Estimated by a model fitted to DFT

Fm-3m LiF(100) on I-4 InPS4(100) by estimated r2SCAN+rVV10 -> W_sep 0.2 J m-2
ZrGe2(010) on LaCd(100) by estimated r2SCAN+rVV10 -> W_sep 3.3 J m-2
BaMg2Bi2(0001) on Bi2Se3(0001) by estimated r2SCAN+rVV10 -> W_sep 0.4 J m-2
PdSi(101) on CaZn2P2(0001) by estimated r2SCAN+rVV10 (remark: this method failed a lab check: work of separation) -> W_sep 1.3 J m-2
Pd(100) on AgGaSe2(101) by estimated r2SCAN+rVV10 (remark: this method failed a lab check: work of separation) -> W_sep 2 J m-2
TiH2(112) on Nb(110) by estimated r2SCAN+rVV10 -> W_sep 2.9 J m-2
VH2(111) on hexagonal Co(10-11) by estimated r2SCAN+rVV10 -> W_sep 3.6 J m-2
NiGe(001) on NdCd(110) by estimated r2SCAN+rVV10 -> W_sep 2.4 J m-2
Sr2Ta2O7(010) on ScPdSb(110) by estimated r2SCAN+rVV10 -> W_sep 0.9 J m-2
lithium niobate-type LiNbO3(11−20)/Ag(111) interface by estimated r2SCAN+rVV10 (remark: this method failed a lab check: a work of adhesion's change between two substrates) -> W_sep 0.6 J m-2
PtSn2(111) on CaTiO3(010) by estimated r2SCAN+rVV10 (remark: this method failed a lab check: work of separation) -> W_sep 0.8 J m-2
Ta2N(11-2-1) on Ru(0001) by estimated r2SCAN+rVV10 -> W_sep 4.9 J m-2
V3Ge(100) on Ag(100) by estimated r2SCAN+rVV10 -> W_sep 2.4 J m-2
Au(110) on FeB(001) by estimated r2SCAN+rVV10 -> W_sep 2.8 J m-2
YSi(111) on VTc(100) by estimated r2SCAN+rVV10 -> W_sep 4.3 J m-2
Mo(110) on Hf(0001) by estimated r2SCAN+rVV10 -> W_sep 4.7 J m-2